# Estimates from a network trained on simulations for real and hypothetical materials

* In0.25Al0.625Ga0.125Sb/CdSe on GaSb(001): ML-HSE06 + SOC (remark: this method failed a lab check) barrier height for electrons going from the first layer to the second layer -1.20 eV